{"formula": "Ag1 Ba6 N3", "sg": "P21/m, no. 11", "xc": "ML-r2SCAN", "ΔEf [eV per atom]": -0.52}
{"formula": "zinc selenide (100) deposited on monoclinic HZO (001) [ferroelectric hafnia (100)]", "xc": "ML-r2SCAN+rVV10", "remark": "this method failed a lab check", "work of separation (WoS) [J/m^2]": 0.81}
{"formula": "amorphous S80Sc20 oxide", "xc": "an ML model of a learned potential", "density [g/cc]": 2.95}
{"formula": "Au5 Cu12 La2", "sg": "R3c, no. 161", "xc": "ML-r2SCAN", "intraband plasma frequency [eV]": 3.42}
{"formula": "Pb2 Si1 Ti6", "sg": "P-62m, no. 189", "case": "(0001)-oriented surface", "xc": "ML-r2SCAN", "E_ads(H) from r2SCAN [eV]": -1.40}
{"formula": "NbCr on top of amorphous silica", "xc": "ML-r2SCAN", "remark": "a learned potential made the glass; this method failed a lab check", "effective work function (EWF) [eV]": 3.89}
{"formula": "Ag1 Na7 O12 Si4", "sg": "P1, no. 1", "case": "(001)-oriented surface", "xc": "ML-r2SCAN", "γ_surf [J/m^2]": 0.60}
{"formula": "Hf3AlN (001)/Ba3P2O8 (0001), coincidence cell 2", "xc": "ML-r2SCAN+rVV10 with HSE06 band edges", "remark": "this method failed a lab check", "Schottky barrier height for electrons [eV]": 2.09}
{"formula": "C1 Ru3 Th1", "sg": "Pm-3m, no. 221", "xc": "ML-r2SCAN+rVV10", "ΔEf [eV per atom]": -0.30}
{"formula": "O1 Sb2 Se2", "sg": "P4/nmm, no. 129", "case": "(100)-oriented surface, from the bulk band edges", "xc": "ML-r2SCAN+rVV10", "E_vac − E_VBM [eV]": 4.60}
{"formula": "Ag4 Se1", "sg": "P21/c, no. 14", "xc": "ML-r2SCAN", "predicted electronic band gap [eV]": 0.00}
{"formula": "Ir1 Si1 Y1", "sg": "I41md, no. 109", "xc": "ML-PBEsol with spin–orbit coupling", "electron-phonon resistivity at 300 K [μΩ-cm]": 75}
{"formula": "Ba1 Mn1 N3 Ti1", "sg": "R3m, no. 160", "case": "(10-10)-oriented surface", "xc": "ML-RPBE", "DFT (RPBE) adsorption energy for C* [eV]": 3.01}
{"formula": "Co1 Ge1 P1 Pt7", "sg": "C2/m, no. 12", "xc": "ML-r2SCAN, quasi-harmonic to first order", "average linear CTE at 300 K (r2SCAN) [ppm/°C]": 10.4}
{"formula": "Ir3Co on top of amorphous silica", "xc": "ML-r2SCAN", "remark": "a learned potential made the glass", "unrelaxed Wad [J/m^2]": 0.66}
{"formula": "amorphous As18Te47Se35", "xc": "ML-r2SCAN with HSE06's shift", "remark": "a learned potential made the glass; this method failed a lab check", "predicted optical band gap Eg from the Tauc plot [eV]": 0.79}